Neural-network predictions for real and hypothetical materials.

amorphous Ga50Mg36B14 oxynitride with 45% N by ML-r²SCAN (remark: a learned potential made the glass) -> static relative permittivity 11
amorphous S56Al23Nb21 oxide by ML-r²SCAN (remark: a learned potential made the glass) -> static relative permittivity 7.4
amorphous Hf59Al28Ti13 oxide by ML-r²SCAN (remark: a learned potential made the glass) -> static relative permittivity 17
amorphous 76.5PbO·17.3Al2O3·6.2Y2O3 by ML-r²SCAN (remark: a learned potential made the glass) -> static relative permittivity 17